At the ML-r2SCAN+rVV10 with HSE06 band edges level, cubic lanthanum monoselenide (100)/tetragonal potassium tetrafluoroaluminate (001) (remark: this method failed a lab check) shows an electron barrier of 3.25 eV.
According to ML-DFT (r2SCAN), Ag8PdGa7O16 [C2/m, monoclinic] has a formation energy of -1.26 eV per atom.
According to ML-r2SCAN+rVV10, La2BiSe [R-3m, rhombohedral] has a plasma frequency of 3.51 eV.
At the ML-r2SCAN+rVV10 level, a film of rhombohedral sodium yttrium sulfide (0001) on monoclinic arsenic telluride (100) (remark: this method failed a lab check) shows a work of separation of 0.28 J/m².